A fitted model's guesses for known or invented materials (not calculations):

Calculations on amorphous Ga–In–Ge–Te (17 at.% Ga, 15 at.% In, 36 at.% Ge and 32 at.% Te) with ML-r2SCAN+rVV10 (remark: a learned potential made the glass) yield a density (d) of 5.65 g/cm3.
With ML-r2SCAN+rVV10, we obtain for amorphous Sb–Se–S (15 at.% Sb, 19 at.% Se and 66 at.% S) (remark: a learned potential made the glass) a density (d) of 3.21 g/cm3.
Calculations on amorphous Zr69Nb12Mo10Si9 oxynitride with 32% N with ML-r2SCAN+rVV10 (remark: a learned potential made the glass) yield a density (d) of 5.37 g/cm3.
Calculations on amorphous Co–B (93 at.% Co and 7 at.% B) with ML-r2SCAN (remark: a learned potential made the glass) yield a density (d) of 8.72 g/cm3.